Estimates, from a fitted model

Columns: ML-estimated forbidden gap [eV]; ML-estimated static dielectric constant
K₂Hg₃(SiSe₄)₂ = 2.29 13.1
LiNbSe₂O₇ = 3.80 23.5
CsPbBr0.49Cl2.51 = 2.84 25.5
Ga₀.₄₁Sb₁.₅₉Te₀.₀₀₃ = 0.33 29.4
LiZn2Ga0.9Fe0.1O4 = 3.64 8.1
CsLi₂P = 1.69 12.4
C₀.₈O₀.₂ = 2.29 4.22
Gd₀.₉Ce₂.₁GaFeS₇ = 1.67 16.3
Si₀.₂Ge₀.₈Te = 0.70 58
WS₀.₁₄Se₁.₈₆ = 1.64 12.6
KCeS₃ = 2.24 11.5
Nd₃MoO₇ = 1.77 22.6
Ag₅P(Se₂Cl)₂ = 2.25 11.8
YbZn₃P₃ = 0.95 20.2
SmCd3P3 = 0.89 20.6
Ba₃GaTe₄Cl = 1.94 12.2
Cmcm CsBaLaS3 = 3.59 11.7
Li₆Mg₂Cd₅Sn₃S₁₆ = 2.96 8.0
Ag₃BS₄ = 1.94 9.1
P-43m Ag3VS1.53Se2.47 = 1.16 6.6
orthorhombic Ba₀.₉₅Zn₀.₀₅BiSe₃ (P2₁2₁2₁) = 0.96 36.3
BOsCl = 2.01 11.1
PbBeTeF = 1.23 25.5
In0.09Ga0.91As0.7P0.3 = 1.67 12.7